Surrogate-model predictions

| formula | case | functional | binding energy for all-neutral constituents [eV] |
|---|---|---|---|
| monoclinic HfO2 | Cr interstitial paired with La occupying one Hf site at nearest-neighbour distance | surrogate HSE06 | 3.61 |